Approximate values from a learned model for materials that may not exist:

Ba3SiO5(112)/MgGeP2(001) by ML-r2SCAN+rVV10 with HSE06 band edges → ΔEv (Ba3SiO5 relative to MgGeP2) -0.68 eV
La2GeI2(0001)/Ge2Sb2Te5(0001), coincidence cell 2 by ML-r2SCAN+rVV10 with HSE06 band edges → ΔEv (La2GeI2 relative to Ge2Sb2Te5) -0.42 eV
CaF2(111)/tetragonal HfO2(101) by ML-r2SCAN+rVV10 with HSE06 band edges → ΔEv (CaF2 relative to HfO2) -2.39 eV
KAs(010)/Ca3GeO(110) by ML-r2SCAN+rVV10 with HSE06 band edges → ΔEv (KAs relative to Ca3GeO) -1.02 eV